ML estimates for possibly hypothetical materials (not calculations)

With ML-r²SCAN+rVV10 with HSE06 band edges, we obtain for the InSe(0001) [P63/mmc]/InNbO4(110) interface a ΔE_v (film relative to the substrate) of 2.19 eV.
With ML-r²SCAN+rVV10 with HSE06 band edges, we obtain for the LiZnP(110)/InSb(111)A interface a ΔE_v (film relative to the substrate) of -0.46 eV.
Calculations on the InPS4(100)/hexagonal Si3N4(11-20) interface with ML-r²SCAN+rVV10 with HSE06 band edges yield a ΔE_v (film relative to the substrate) of 0.69 eV.
With ML-r²SCAN+rVV10 with HSE06 band edges, we obtain for the SiO2(001) [P41212]/Sc2Si2O7(110) interface a ΔE_v (film relative to the substrate) of -0.13 eV.
With ML-r²SCAN+rVV10 with HSE06 band edges, we obtain for the hexagonal MoTe2(0001)/KZnF3(100) interface a ΔE_v (film relative to the substrate) of 2.60 eV.
With ML-r²SCAN+rVV10 with HSE06 band edges, we obtain for Fm-3m LiCl(100) on P63mc CdSe(10-10) a ΔE_v (film relative to the substrate) of -2.13 eV.
With ML-r²SCAN+rVV10 with HSE06 band edges, we obtain for the AgAlSe2(101)/BaZnOS(010) interface a ΔE_v (film relative to the substrate) of 0.86 eV.
With ML-r²SCAN+rVV10 with HSE06 band edges, we obtain for the SrBi2Ta2O9(100)/WSe2(0001) interface a ΔE_v (film relative to the substrate) of -2.92 eV.
Calculations on the cubic ZnS(110)/Ba2ZnAs2(110) interface with ML-r²SCAN+rVV10 with HSE06 band edges yield a ΔE_v (film relative to the substrate) of -2.30 eV.
Calculations on P42/mnm SnO2(101) on P42/mnm SnO2(100), fit 3 with ML-r²SCAN+rVV10 with HSE06 band edges yield a ΔE_v (film relative to the substrate) of 0.14 eV.
With ML-r²SCAN+rVV10 with HSE06 band edges, we obtain for the CaS(100)/InSe(0001) [P-6m2] interface a ΔE_v (film relative to the substrate) of 0.19 eV.
Calculations on the LiAlGe(110)/Cu3TaS4(110) interface with ML-r²SCAN+rVV10 with HSE06 band edges yield a ΔE_v (film relative to the substrate) of 1.95 eV.
Calculations on the CuInTe2(001)/PbS(100) interface with ML-r²SCAN+rVV10 with HSE06 band edges yield a ΔE_v (film relative to the substrate) of -0.42 eV.
Calculations on R-3m Ge4As2Te7(0001) on Immm RbO(011) with ML-r²SCAN+rVV10 with HSE06 band edges yield a ΔE_v (film relative to the substrate) of 0.60 eV.
With ML-r²SCAN+rVV10 with HSE06 band edges, we obtain for the Na2PtO2(001)/MgIn2S4(100) interface a ΔE_v (film relative to the substrate) of 1.71 eV.
Calculations on the Na2S(111)/GaS(0001) interface with ML-r²SCAN+rVV10 with HSE06 band edges yield a ΔE_v (film relative to the substrate) of 1.10 eV.
Calculations on the Si(100)/Ag3PS4(100) interface with ML-r²SCAN+rVV10 with HSE06 band edges yield a ΔE_v (film relative to the substrate) of 0.93 eV.
With ML-r²SCAN+rVV10 with HSE06 band edges, we obtain for the YSF(0001)/ScAlN2(100) [wurtzite (11-20)] interface a ΔE_v (film relative to the substrate) of -0.70 eV.
With ML-r²SCAN+rVV10 with HSE06 band edges, we obtain for the GaAs(100)/AgGaTe2(110) interface, lattice match 2 a ΔE_v (film relative to the substrate) of 0.02 eV.
Calculations on the GeSe(001)/Ba3P14(010) interface with ML-r²SCAN+rVV10 with HSE06 band edges yield a ΔE_v (film relative to the substrate) of 0.98 eV.
With ML-r²SCAN+rVV10 with HSE06 band edges, we obtain for the cubic LaAlO3(110)/LaLuO3(111) interface a ΔE_v (film relative to the substrate) of -0.23 eV.
Calculations on P21/c Bi2O3(10-1) on F-43m GaAs(100) with ML-r²SCAN+rVV10 with HSE06 band edges yield a ΔE_v (film relative to the substrate) of -1.79 eV.
With ML-r²SCAN+rVV10 with HSE06 band edges, we obtain for the KTaO3(110)/HfPdSn(110) interface a ΔE_v (film relative to the substrate) of -3.61 eV.
With ML-r²SCAN+rVV10 with HSE06 band edges, we obtain for the KDyS2(10-11)/InAs(110) interface (remark: 4f levels left out) a ΔE_v (film relative to the substrate) of -1.27 eV.
Calculations on Fm-3m Xe(111) on Fd-3m La2Zr2O7(110) with ML-r²SCAN+rVV10 with HSE06 band edges yield a ΔE_v (film relative to the substrate) of -1.72 eV.
With ML-r²SCAN+rVV10 with HSE06 band edges, we obtain for the CaO2H2(0001)/Be2C(111) interface a ΔE_v (film relative to the substrate) of -4.38 eV.
Calculations on the CaBr2(010)/RbErO2(0001) interface with ML-r²SCAN+rVV10 with HSE06 band edges (remark: 4f levels left out) yield a ΔE_v (film relative to the substrate) of -4.79 eV.
With ML-r²SCAN+rVV10 with HSE06 band edges, we obtain for Fm-3m RbF(100) on P42/nmc ZrO2(100) a ΔE_v (film relative to the substrate) of -2.46 eV.
With ML-r²SCAN+rVV10 with HSE06 band edges, we obtain for the ZnAs2(100)/SnO2(100) interface a ΔE_v (film relative to the substrate) of 3.29 eV.
With ML-r²SCAN+rVV10 with HSE06 band edges, we obtain for the GdGaO3(001)/RbLuS2(10-11) interface (remark: 4f levels left out) a ΔE_v (film relative to the substrate) of -1.69 eV.
Calculations on 4H SiC(0001)A on F-43m LiZnP(110), fit 2 with ML-r²SCAN+rVV10 with HSE06 band edges yield a ΔE_v (film relative to the substrate) of -0.84 eV.
With ML-r²SCAN+rVV10 with HSE06 band edges, we obtain for the HgCdTe2(001) [zincblende (100)]/CdAs2(100) interface a ΔE_v (film relative to the substrate) of -0.12 eV.